Estimates, from a fitted model

# ML-estimated formation enthalpy [eV/atom]; ML-estimated thermal conductivity [W/(m K)]; ML-estimated point of fusion [kelvin]; ML-estimated shear modulus [gigapascals]; ML-estimated atomic volume [Å³]
O$_{0.56}$P$_{0.44}$ | -1.9 5.3 560 14 15.38
Rb3HMo2O8 | -2.1 1.3 920 11 17.95
V2B | -0.60 59 2500 180 10.61
Cs1.96K0.04NaTlCl6 (space group Fm-3m) | -1.8 0.72 780 10 29.7
CoB3 (space group P63/mmc) | -0.18 24 1800 160 7.32
In$_3$Pt$_5$ | -0.51 16 1500 59 17.61
CuAs6 | 0.03 2.9 730 28 22.1
Ca3MoCl2O5 | -2.8 2.0 1400 24 17.19
NaTlS | -0.76 0.9 810 10 25.7
VAl | -0.26 44 1800 73 14.58
Li$_2$Ir$_4$MoO$_{12}$ | -1.3 5.3 1400 63 10.66
SnAg$_2$ (space group P6$_3$/mmc) | -0.03 55 770 20 19.39
Se3C2 | 0.43 2.7 530 6.8 22.2
H5MnNa3 | -0.21 3.4 720 17 12.79
EuS$_2$ | -1.8 2.5 1600 33 21.6
NaGaH$_2$CO$_5$ | -1.7 1.7 890 27 10.15
Dy2Ti5S13 (space group P-1) | -1.7 1.2 1500 34 19.54
ErWIO4 | -2.6 2.1 1600 27 18.27
FeSCl | -0.8 4.9 910 19 19.43
Cl6Cs3Sm | -2.5 0.62 1100 7.0 38.9
K$_9$Ga$_3$W$_3$N$_{10}$ | -0.49 2.4 1200 23 18.65
In4Pd3 | -0.59 52 1200 41 19.12
Cr10V8 | -0.04 46 1900 76 12.70
Gd$_2$Sn$_2$S$_7$ | -1.4 1.0 1400 33 21.7
La$_5$Fe$_2$ | -0.02 1.1 870 12 29.4
Mg$_6$ZnTe$_5$Se$_2$ | -1.1 2.6 1400 15 30.1
OCu$_3$ | -0.35 2.6 1300 36 12.55
HgH6SO7 | -1.1 0.9 510 10 10.06
ErSc$_2$ | -0.12 11 1700 30 26.8
Al14Rh3 | -0.49 18 1300 64 16.15
S3Cl2 | -0.19 1.6 290 4.6 26.7
Mo$_{1.1}$Pt$_{0.9}$ (space group Pmma) | -0.29 23 2100 130 15.06